Estimates, from a fitted model

Columns: ML-estimated index of refraction; ML-estimated Vickers hardness [GPa]; ML-estimated energy of formation [eV/atom]; ML-estimated energy gap [eV]; ML-estimated melting point T_m [kelvins]
Al0.8Ca3Fe1.2O12Pb3 (#230) 2.22 6.1 -2.10 2.01 1536
Tl2SeCl6 2.16 0.68 -0.75 2.52 675
ClH4LaNa2O4 1.60 1.5 -1.96 5.77 890
CaTl2Zn2S4O16 1.68 2.9 -1.76 5.42 1016
InAgCl4O12 1.68 1.6 -0.26 3.69 478
CaBr2O7H2 1.68 2.2 -0.83 5.12 632
cerium hafnium chloride CeHfCl7 1.74 1.3 -2.36 3.41 943
Na2SnH4(TeO5)2 1.73 2.8 -1.41 3.74 880